Surrogate-model predictions

ML-estimated r2SCAN+rVV10 run on Cu3Au-type VIr3(110) on top of fcc Cu(110) finished: ideal work of separation (W_sep) = 4.13 J m⁻²
ML-estimated r2SCAN+rVV10 run on P63/mmc SrIn2P2(0001) on P21/m V2O5(001) finished: ideal work of separation (W_sep) = 1.25 J m⁻²
ML-estimated r2SCAN+rVV10 run on α-W(110) on top of cubic Sc3InN(100) finished: ideal work of separation (W_sep) = 3.58 J m⁻²
ML-estimated r2SCAN+rVV10 run on hexagonal Zn(0001) on top of B3 BeTe(111)B (remark: this method failed a lab check: work of separation) finished: ideal work of separation (W_sep) = 0.6 J m⁻²
ML-estimated r2SCAN+rVV10 run on P63/mmc AuSn(10-10) on P2/c ZnWO4(110) (remark: this method failed a lab check: work of separation) finished: ideal work of separation (W_sep) = 0.75 J m⁻²
ML-estimated r2SCAN+rVV10 run on tetragonal PtS(101) on top of tetragonal BaWO4(001) finished: ideal work of separation (W_sep) = 0.63 J m⁻²
ML-estimated r2SCAN+rVV10 run on orthorhombic NiSi(111) on top of hexagonal HfB2(11-20) finished: ideal work of separation (W_sep) = 4.16 J m⁻²
ML-estimated r2SCAN+rVV10 run on P4/mmm NbIr(100) on F-43m CdS(110) (remark: this method failed a lab check: work of separation) finished: ideal work of separation (W_sep) = 2.12 J m⁻²
ML-estimated r2SCAN+rVV10 run on P4/mmm PdHg(110) on Pm-3m VIr3(110) finished: ideal work of separation (W_sep) = 3.08 J m⁻²
ML-estimated r2SCAN+rVV10 run on delafossite PtCoO2(0001) on top of cubic SrHg(111) finished: ideal work of separation (W_sep) = 3.56 J m⁻²
ML-estimated r2SCAN+rVV10 run on cubic CdSe(100) on top of tetragonal Sr2ZnN2(001) finished: ideal work of separation (W_sep) = 0.84 J m⁻²
ML-estimated r2SCAN+rVV10 run on Cmce Ga(111) on Cmcm NiB(010) finished: ideal work of separation (W_sep) = 2.22 J m⁻²
ML-estimated r2SCAN+rVV10 run on rhombohedral Zr3O(0001) on top of tetragonal CuAl2(211) finished: ideal work of separation (W_sep) = 3.62 J m⁻²
ML-estimated r2SCAN+rVV10 run on CsCl-type HoMg(100) on top of cubic Fe(110) finished: ideal work of separation (W_sep) = 3.01 J m⁻²
ML-estimated r2SCAN+rVV10 run on tetragonal Hf3Si2(100) on top of tetragonal GeO2(100) (remark: this method failed a lab check: work of separation) finished: ideal work of separation (W_sep) = 2.81 J m⁻²
ML-estimated r2SCAN+rVV10 run on tetragonal Nb3B2(100) on top of hexagonal Co(0001) finished: ideal work of separation (W_sep) = 4.66 J m⁻²
ML-estimated r2SCAN+rVV10 run on tetragonal TiAl(110) on top of cuprite Cu2O(110) (remark: this method failed a lab check: work of separation) finished: ideal work of separation (W_sep) = 3.11 J m⁻²
ML-estimated r2SCAN+rVV10 run on cubic MgPd(110) on top of palmierite-type Sr3V2O8(01-12) (remark: this method failed a lab check: work of separation) finished: ideal work of separation (W_sep) = 0.89 J m⁻²
ML-estimated r2SCAN+rVV10 run on tetragonal ZrH2(101) on top of orthorhombic ScGe2(010) finished: ideal work of separation (W_sep) = 2.43 J m⁻²
ML-estimated r2SCAN+rVV10 run on P63/mmc Ti(0001) on P-4m2 InGaSb2(100) [zincblende (110)] (remark: this method failed a lab check: work of separation) finished: ideal work of separation (W_sep) = 2.41 J m⁻²
ML-estimated r2SCAN+rVV10 run on Pm-3m ZrRh3(110) on F-43m LiZnN(110) (remark: this method failed a lab check: work of separation) finished: ideal work of separation (W_sep) = 2.5 J m⁻²
ML-estimated r2SCAN+rVV10 run on cubic V3Sb(110) on top of hexagonal WN(0001) finished: ideal work of separation (W_sep) = 6.77 J m⁻²
ML-estimated r2SCAN+rVV10 run on Pnma YCuS2(001) on Fm-3m CaF2(111) finished: ideal work of separation (W_sep) = 0.33 J m⁻²
ML-estimated r2SCAN+rVV10 run on I41/amd Sn(100) on P-1 Fe3Al2Si3(001) (remark: this method failed a lab check: work of separation) finished: ideal work of separation (W_sep) = 2.25 J m⁻²